crystal	method	remark	result
In₀.₇₅Al₀.₂₅As₀.₃₇₅P₀.₆₂₅–In₀.₁₂₅Al₀.₇₅Ga₀.₁₂₅As₀.₆₈₇₅Sb₀.₃₁₂₅ heterointerface grown on In₀.₃₇₅Ga₀.₆₂₅As(001)	ML-HSE06 with spin–orbit coupling	this method failed a lab check	conduction band step from In₀.₇₅Al₀.₂₅As₀.₃₇₅P₀.₆₂₅ to In₀.₁₂₅Al₀.₇₅Ga₀.₁₂₅As₀.₆₈₇₅Sb₀.₃₁₂₅ 0.5 eV
In₀.₂₅Ga₀.₇₅As₀.₆₈₇₅Sb₀.₃₁₂₅–Al₀.₁₈₇₅Ga₀.₈₁₂₅As₀.₁₂₅Sb₀.₈₇₅ heterointerface grown on InP(110)	ML-HSE06 with spin–orbit coupling	this method failed a lab check	conduction band step from In₀.₂₅Ga₀.₇₅As₀.₆₈₇₅Sb₀.₃₁₂₅ to Al₀.₁₈₇₅Ga₀.₈₁₂₅As₀.₁₂₅Sb₀.₈₇₅ 0.5 eV